Estimated by a model fitted to DFT

Q: What does ML-r2SCAN give for P hopping via vacancies in Y2O3 in Ia-3 (bixbyite, on O's site, paired with a vacancy of O, charge -1)?
A: The activation energy for migration is 3.01 eV.

Task: estimate the ML-HSE06 result for P_O + V_O complex [+1] in hexagonal La2O3.
Answer: migration energy 1.56 eV

Task: estimate the ML-r2SCAN result for mobile interstitial Sn in charge state +4 in cuprite Cu2O.
Answer: migration enthalpy 1 eV

Task: estimate the estimated HSE06 result for diffusing Mn interstitials carrying total charge +2 in GaSb in F-43m (zinc-blende).
Answer: migration enthalpy 0.64 eV

Q: What does ML-predicted r2SCAN give for Fe in interstitial configuration with charge +1 in SiC (3C)?
A: The long-range migration barrier is 2.51 eV.

Q: What does estimated r2SCAN give for interstitial He in charge state 0 in Ga2O3 in C2/m (β-phase)?
A: The migration energy is 0.54 eV.

Task: estimate the ML-estimated HSE06 result for vacancy-mediated As_N (V_N partner) [+3] in AlN in P63mc (wurtzite).
Answer: migration energy 3.33 eV

Task: estimate the ML-r2SCAN result for interstitial Pt in the +2 charge state in cubic BN.
Answer: hopping barrier for long-range diffusion 2.05 eV